Estimated by a model fitted to DFT

Pbcn Rh2O3(001) on F-43m BeSe(110) was studied in estimated r2SCAN+rVV10, where its ideal work of separation equals 1.7 J/m^2.
Ta(110)/C49-type TiSi₂(010) was studied in estimated r2SCAN+rVV10 (remark: this method has passed no lab check, and failed one on pairs that react), where its ideal work of separation equals 4.3 J/m^2.
Co₂AlSi₂(11-20) (P-3m1) on top of PbTe(110) (Fm-3m) was studied in estimated r2SCAN+rVV10 (remark: this method failed a lab check: work of separation), where its ideal work of separation equals 1.24 J/m^2.
I41/amd YSi2(001) on Fm-3m CaO(100) was studied in estimated r2SCAN+rVV10 (remark: this method failed a lab check: work of separation), where its ideal work of separation equals 0.8 J/m^2.
Within estimated r2SCAN+rVV10, InBO₃(10-14) (R-3c) on top of TeO₂(100) (P4₁2₁2) is found to have an ideal work of separation of 0.76 J/m^2.
Within estimated r2SCAN+rVV10, TiAl₃(101) (I4/mmm) on top of Sb₂Te₂Se(0001) (R-3m) (remark: this method failed a lab check: work of separation) is found to have an ideal work of separation of 1.65 J/m^2.
Ti₃Al(10-10) (P6₃/mmc) on top of MgV₂O₆(10-1) (C2/m) was studied in estimated r2SCAN+rVV10 (remark: this method failed a lab check: work of separation), where its ideal work of separation equals 3.78 J/m^2.
PtTe₂(0001) (P-3m1) on top of BaH₂(001) (Pnma) was studied in estimated r2SCAN+rVV10 (remark: this method failed a lab check: work of separation), where its ideal work of separation equals 0.51 J/m^2.